Machine-learning estimates for materials that may not exist.

Within ML-r2SCAN+rVV10, the PdBi2/single-layer antimonene junction is found to have an unrelaxed work of adhesion of 0.3 J/m^2.
Within ML-r2SCAN+rVV10, the Al (111)/single-layer TiS3 junction is found to have an unrelaxed work of adhesion of 1.4 J/m^2.
Within ML-r2SCAN+rVV10, the TiC (100)/single-layer Bi2Se3 junction is found to have an unrelaxed work of adhesion of 0.4 J/m^2.
Within ML-r2SCAN+rVV10, the Pt (111)/single-layer PdS2 junction is found to have an unrelaxed work of adhesion of 1.5 J/m^2.
the Ga (010)/single-layer MoTe2 junction was studied in ML-r2SCAN+rVV10, where its unrelaxed work of adhesion equals 0.6 J/m^2.
monolayer ZrS2 on ZrC(100) was studied in ML-r2SCAN+rVV10, where its unrelaxed work of adhesion equals 0.9 J/m^2.
Within ML-r2SCAN+rVV10, the IrTe2/single-layer WSe2 junction is found to have an unrelaxed work of adhesion of 0.3 J/m^2.
Within ML-r2SCAN+rVV10, the In (001)/single-layer SnSe2 junction is found to have an unrelaxed work of adhesion of 1.3 J/m^2.
Within ML-r2SCAN+rVV10, the V (110)/single-layer GeSe junction is found to have an unrelaxed work of adhesion of 4.9 J/m^2.
the Au (100)/single-layer MoSSe (Se side down) junction was studied in ML-r2SCAN+rVV10, where its unrelaxed work of adhesion equals 0.7 J/m^2.
monolayer Bi2Te3 on IrO2(110) was studied in ML-r2SCAN+rVV10, where its unrelaxed work of adhesion equals 1.4 J/m^2.
monolayer HfSe2 on Hf(0001) was studied in ML-r2SCAN+rVV10, where its unrelaxed work of adhesion equals 2.0 J/m^2.
Within ML-r2SCAN+rVV10, the Y (10-10)/single-layer PtS2 junction is found to have an unrelaxed work of adhesion of 5.8 J/m^2.
the Bi (01-12)/single-layer WS2 junction was studied in ML-r2SCAN+rVV10, where its unrelaxed work of adhesion equals 0.3 J/m^2.
the Re (10-10)/single-layer BiOCl junction was studied in ML-r2SCAN+rVV10, where its unrelaxed work of adhesion equals 0.6 J/m^2.
the Td-WTe2/single-layer MoSSe (Se side down) junction was studied in ML-r2SCAN+rVV10, where its unrelaxed work of adhesion equals 0.3 J/m^2.
the Pt (100)/single-layer BiOI junction was studied in ML-r2SCAN+rVV10, where its unrelaxed work of adhesion equals 1.0 J/m^2.
Within ML-r2SCAN+rVV10, the VSe2/single-layer ZrS2 junction is found to have an unrelaxed work of adhesion of 0.3 J/m^2.
Within ML-r2SCAN+rVV10, the Ag (110)/single-layer Bi2Se3 junction is found to have an unrelaxed work of adhesion of 0.8 J/m^2.
Within ML-r2SCAN+rVV10, the Ir (110)/single-layer α-In2Se3 (tetrahedral In down) junction is found to have an unrelaxed work of adhesion of 2.7 J/m^2.
the TiSe2/single-layer MoSSe (Se side down) junction was studied in ML-r2SCAN+rVV10, where its unrelaxed work of adhesion equals 0.3 J/m^2.
the IrTe2/single-layer α-In2Se3 (octahedral In down) junction was studied in ML-r2SCAN+rVV10, where its unrelaxed work of adhesion equals 0.3 J/m^2.
monolayer ZrS2 on ZrSiSe was studied in ML-r2SCAN+rVV10, where its unrelaxed work of adhesion equals 0.3 J/m^2.
the HfTe2/single-layer WSSe (S side down) junction was studied in ML-r2SCAN+rVV10, where its unrelaxed work of adhesion equals 0.3 J/m^2.
Within ML-r2SCAN+rVV10, monolayer Sb2Te3 on Rh(110) is found to have an unrelaxed work of adhesion of 3.4 J/m^2.
the HfSiS/single-layer SnO junction was studied in ML-r2SCAN+rVV10, where its unrelaxed work of adhesion equals 0.3 J/m^2.
Within ML-r2SCAN+rVV10, monolayer Sb2Te3 on Pd(100) is found to have an unrelaxed work of adhesion of 2.4 J/m^2.
Within ML-r2SCAN+rVV10, the Mo (100)/single-layer Bi2Se3 junction is found to have an unrelaxed work of adhesion of 5.1 J/m^2.
the Ag (111)/single-layer antimonene junction was studied in ML-r2SCAN+rVV10, where its unrelaxed work of adhesion equals 0.9 J/m^2.
the Fe (110)/single-layer Bi2Se3 junction was studied in ML-r2SCAN+rVV10, where its unrelaxed work of adhesion equals 3.6 J/m^2.
Within ML-r2SCAN+rVV10, the Cu3Au (111)/single-layer PdSe2 junction is found to have an unrelaxed work of adhesion of 1.5 J/m^2.